## FeTeF (space group P3c1), (10-12) surface
ML-r2SCAN+D4 results
surface energy: 0.3 J/m²

## GeF2 (011) with a GaSb (110) overlayer, lattice match 2
ML-r2SCAN+rVV10 with HSE06 band edges results
valence offset (film less substrate): 2.8 eV

## Hg2MgTe3 (space group Cc), Hg-site vacancy (V_Hg), at the defect's most favorable μ limit
ML-r2SCAN+rVV10 with HSE06 band edges results
remark: further charges may be stable
formation energy with Fermi level in mid gap: 1.2 eV

## InxAl1−xP (x = 0.75)–In0.1875Al0.8125As0.4375Sb0.5625 heterointerface on a (001) InP substrate
ML-HSE06 + SOC results
remark: this method failed a lab check
hole barrier from the first layer into the second: -0.7 eV

## Sc3Fe2Ge4 (space group P-1)
ML-DFT (r2SCAN) results
resistivity at 300 K: 113 μΩ cm

## KPt2S3 (space group R-3m), Se on S's site, in the growth that favours it most
ML-r2SCAN with HSE06 band edges results
remark: further charges may be stable
formation energy with Fermi level in mid gap: 0.1 eV

## Sc3Re/a-Al2O3 gate stack, interfacial oxygen 7 nm⁻²
ML-DFT (r2SCAN) results
remark: a learned potential made the glass
unrelaxed work of separation: 2.8 J/m²

## SnNi2U2 (space group P4/mbm)
ML-DFT (r2SCAN) results
plasma frequency: 1.9 eV

## amorphous Si69Fe16Zr15 oxide
ML-r2SCAN+rVV10 results
remark: a learned potential made the glass
Young's modulus: 67 GPa

## LaSe (100) on top of PbCl2 (001)
ML-r2SCAN+rVV10 with HSE06 band edges results
remark: this method failed a lab check
electron barrier: 0.2 eV

## amorphous Si64Al36 oxide
an ML model of a learned potential results
density: 2.4 g/cm³

## Zn5Si (space group Cmmm)
ML-DFT (r2SCAN) results
resistivity at 300 K: 7 μΩ cm

## PbZrxTi1−xO3 (x = 0.5)–NaTaO3 heterointerface on a (001) BaZr0.5Ti0.5O3 substrate
an ML model of a dielectric-dependent hybrid + SOC results
remark: this method failed a lab check
hole barrier from the first layer into the second: 0.8 eV

## Mo3W3Te8(01-15) slab (space group R3)
ML-DFT (r2SCAN) results
surface energy: 0.4 J/m²

## GaAs0.5Sb0.5/In0.5625Al0.4375P on In0.25Al0.75As(001)
ML-HSE06 + SOC results
remark: this method failed a lab check
electron barrier from the first layer into the second: 0.1 eV

## SiO2/HfO2 (amorphous, oxide dipole layer with Lu/Ca = 75/25)
ML-DFT (r2SCAN) results
remark: a learned potential made the glass; this method failed a lab check; the HfO2 is largely crystalline
threshold shift: -0.42 V

## crystalline Ti3HfN4/a-Al2O3 gate stack
ML-DFT (r2SCAN) results
remark: a learned potential made the glass; this method failed a lab check
effective work function: 3.3 eV

## CoAuO3 (space group Pbcm)
ML-DFT (r2SCAN) results
electronic permittivity by r2SCAN: 10

## ZnAlScS4 (space group P63)
ML-r2SCAN and HSE06 results
static dielectric constant: 10

## non-crystalline TiZrSiLaOx (Ti:Zr:Si:La = 62:18:13:7)
ML-DFT (r2SCAN) results
remark: a learned potential made the glass
static dielectric constant: 23

## PuCuPbS3 (space group P21/m)
ML-hybrid DFT (HSE06) results
formation energy: -1.2 eV per atom

## Hf2GeN3(001) slab (space group P-4m2)
ML-RPBE results
adsorption energy of CO by RPBE: -0.6 eV

## Ag2C2O2P8·4H2O (space group P-1)
ML-r2SCAN+rVV10 results
shear modulus: 12 GPa

## AlxGa1−xP (x = 0.0625)–Si1−xGex (x = 0.59375) heterointerface on a (001) GaAs substrate
ML-HSE06 + SOC results
remark: this method failed a lab check
hole barrier from the first layer into the second: -0.6 eV